These calculated values have been blurred a little, so none is exact

## m-hafnium oxide, Sr–Si defect pair (Sr(Hf)–Si(Hf))
approximate HSE06 results
pair binding energy (Fermi level in the middle of the gap, positive means attraction): 0.79 eV

## 3C-SiC [F-43m], B on C's site next to a vacancy of C
approximate HSE06 results
pair binding energy (neutral pair from neutral constituents, positive means attraction): 1.89 eV

## wurtzite beryllium oxide [P6₃mc], H–Li defect pair (Hᵢ–Li(Be))
approximate HSE06 results
pair binding energy (Li(Be)⁻ + Hᵢ⁺ ⇌ (Li(Be)–Hᵢ)⁰, positive means attraction): 0.8 eV

## HfZrO4 [Pc], Mg on Hf's site next to N on O's site, an ordered alloy
approximate HSE06 results
remark: the host may rearrange around Mg_Hf–N_O(0)
(0/−) charge transition level above the VBM: 2.53 eV

## zircon-type hafnium silicate, Geᵢ diffusion, charge state 0
approximate r²SCAN results
remark: The lowest form's or the saddle's largest moves, in the smaller cell and then in HSE06, add up to over 0.8 Å, so HSE06's value is less sure
Em along [0 0 1]: 0.51 eV

## theta-alumina [C2/m], N–F defect pair (N(O)–F(O))
approximate HSE06 results
pair binding energy (neutral pair from neutral constituents, positive means attraction): 4.22 eV

## α-quartz SiO2 [P3221], C on Si's site next to S on O's site
approximate HSE06 results
remark: C_Si–S_O can rearrange into a lower defect; the host may rearrange around C_Si–S_O(+2)
(2+/+) charge transition level below the CBM: 6.52 eV

## GaSb [F-43m], Li migration by the interstitial mechanism, zinc-blende, charge +1
approximate HSE06 results
migration barrier in all three dimensions: 0.35 eV

## hexagonal La2O3 [P-3m1], Ge on La's site next to a vacancy of O
approximate HSE06 results
pair binding energy (Ge(La)⁺ + Vac(O)²⁺ ⇌ (Ge(La)–Vac(O))³⁺, positive means attraction): 0.31 eV

## rutile tin dioxide, N–F defect pair (N(O)–F(O))
approximate HSE06 results
pair binding energy (F(O)⁺ + N(O)⁻ ⇌ (F(O)–N(O))⁰, positive means attraction): 0.54 eV

## beta-Ga2O3 [C2/m], Zn on Ga's site next to interstitial H
approximate HSE06 results
(+/0) charge transition level above the VBM: 0.51 eV

## β-silicon nitride, Asᵢ diffusion, charge state +1
approximate r²SCAN results
Em along [0 0 1]: 0.22 eV